Estimated by a model fitted to DFT

wurtzite GaN (space group P63mc), complex of Mg occupying one Ga site and a single Sr atom replacing Ga at nearest-neighbour separation | estimated HSE06 (remark: shallow levels aren't counted) | depth of the 0/-1 level below the CBM: 2.52 eV
zinc-blende GaAs (space group F-43m), nearest-neighbor pair of substitutional Hf on the Ga sublattice and a B_Ga substitution | surrogate HSE06 | binding energy when E_F lies at the valence band's top: 0.03 eV
A-type La2O3, C at an O site paired with Hf replacing a La atom | surrogate HSE06 | binding energy (positive if they attract) (C_O(+2) + Hf_La(+1) → C_O–Hf_La(+3)): 0.83 eV
monoclinic ZrO2 (space group P21/c), complex of Li at a Zr site and Y in place of one Zr atom | ML-HSE06 (remark: shallow levels aren't counted) | transition level above valence band (0/-1): 1.13 eV
4H-SiC, nearest-neighbour pair of a single Cl atom replacing C and one Hf atom in place of a host C atom | ML-HSE06 | pair binding energy (Cl_C(+3) + Hf_C(0) → Cl_C–Hf_C(+3)): 0.5 eV
cubic diamond (C), boron on the carbon site next to a copper interstitial | ML-predicted HSE06 | complex binding energy for total charge 0: 1.64 eV
low quartz (SiO2), vanadium at an interstitial site adjacent to a hafnium-for-silicon substitution | ML-predicted HSE06 | binding energy Eb (isolated defects minus complex) for Hf_Si^0 + vanadium_i^+ → (Hf_Si–vanadium_i)^+: 0.34 eV
Sc2O3 (space group Ia-3), La(Sc) diffusing via V(Sc) in the -3 charge state, bixbyite | ML-estimated r2SCAN | energy barrier for diffusion (excluding formation): 2.87 eV
molybdenite (MoS2) (space group P63/mmc), nearest-neighbour pair of an interstitial Cl atom and S at a site normally held by Mo | ML-predicted HSE06 (remark: shallow levels aren't counted) | transition level above valence band (+1/0): 0.47 eV
zinc-blende InP (space group F-43m), nearest-neighbor pair of interstitial hydrogen and a chlorine interstitial | ML-HSE06 | binding energy (positive if they attract) (Fermi level at mid-gap): 0.61 eV
rock-salt TiC, vacancy-assisted Pt on Ti sites (with V_Ti) | surrogate r2SCAN | diffusion barrier: 5.1 eV
wurtzite ZnO (space group P63mc), C occupying one O site in the first coordination shell of an extra Fe atom between lattice sites | estimated HSE06 | neutral binding energy: 2.06 eV